# A fitted model's guesses for known or invented materials

Crystal; Symmetry; Method; Elastic constant (C11) [GPa]
Ti2GeGa3; C222_1; ML-r²SCAN; 229
Li3Eu6Ga9Ni2B6; R-3m; ML-r²SCAN; 144
V2Pd9Sb; P4/mmm; ML-r²SCAN; 237
Ni2CrSb3(PO4)6; P1; ML-r²SCAN+U; 123